ML estimates for materials that may not exist (not simulated directly).

According to ML-r2SCAN+U, a neutral O vacancy in GaAs3O6 in Cmc21 (O-rich) has a formation energy of 2.9 eV.

At the ML-r²SCAN level, UPt3 in Pm-3m shows a shear modulus of 61 GPa.

According to ML-r2SCAN+rVV10, CdGa$_{2}$Bi$_{2}$Te in P6$_{3}$mc, hexagonal has a shear modulus of 20 GPa.

At the ML-r2SCAN on a learned potential's paths level, Mg diffusing interstitially in magnesium titanate in R$\bar{3}$, rhombohedral (ion charge: 2, path: the easiest) shows a migration barrier of 2.2 eV.

At the ML-r2SCAN+U level, V$_{5}$GeO$_{8}$ in F$\bar{4}$3m, cubic shows a shear modulus of 61 GPa.

At the ML-r²SCAN level, ScGaN$_{2}$ in Pnma, orthorhombic shows a shear modulus of 95 GPa.

According to ML-r2SCAN+rVV10, the orthorhombic perovskite-structured LaGaO$_{3}$(120)–CuAu(101) interface (remark: this method failed a lab check) has a work of separation of 1.0 J m⁻².

According to ML-r²SCAN, Ba$_{2}$La$_{4}$Si$_{3}$SbO$_{15}$ in P$\bar{1}$, triclinic has a shear modulus of 40 GPa.